compound  functional  remark  n-type SBH [eV]
monolayer TiS3 on NiSi2(110)  ML-r2SCAN+rVV10 with HSE06 band edges  this method failed a lab check  0.23